Approximate values from a learned model for known or invented materials (not first-principles results)

When GdY2Al3Cu3Rh [#65] is calculated with ML-r2SCAN, the bulk modulus divided by modulus of rigidity is 2.03.